Estimates from a network trained on simulations:

At the ML-r²SCAN level, KZr2N3 (space group P-3m1) shows an electron effective mass m* of 0.67 mₑ.
At the ML-r²SCAN level, TiAlN₂ (space group #57) shows an intraband plasma frequency of 3.41 eV.
At the ML-r2SCAN, quasi-harmonic to first order level, MnNiZn₂ (space group #225) shows an α_V/3 at 300 K (r2SCAN) of 15.3 10⁻⁶/K.
According to ML-r²SCAN, amorphous Mg60Y35Al5 oxynitride with 26% N (remark: a learned potential made the glass) has an E_form of -2.48 eV/atom.
At the ML-r²SCAN level, Te in Ir at 750 K shows a free energy of solute segregation to grain boundaries of -1.31 eV.
At the ML-r2SCAN+rVV10 level, a Tl (0001)/MgCO₃ (101̄4) stack (remark: this method failed a lab check) shows an ideal work of separation of 0.31 J/m².
According to ML-r2SCAN+rVV10, the (113) surface of ScCrRh6 (space group P4/mmm) has a specific surface energy of 2.61 J/m².
According to ML-RPBE, a (022̄1) slab of Zr₂V₃Co (space group #166) has an E_ads(O) from RPBE of -3.04 eV.